Estimates, from a fitted model

Columns: ML-estimated volume per atom [Å³/atom]; ML-estimated coefficient of thermal expansion [10⁻⁶/K]; ML-estimated formation enthalpy [eV/atom]; ML-estimated Debye temperature [K]
VSrSO5F = 12.82 13.5 -2.57 407
Ce5Re3Ag3Sn8 = 24.1 12.7 -0.48 204
NbHoSr2O6 (No. 87) = 14.00 8.4 -3.42 439
Re4O9F8 = 14.97 27.5 -1.87 203
EuFeAu2 (Cmcm) = 20.3 16.4 -0.42 171
H7C2I4SO4Cl = 18.55 30.5 -0.62 152
ZnTl3F5 = 18.08 24.0 -2.03 174
GaCs2H3As4S14 = 24.6 24.4 -0.43 184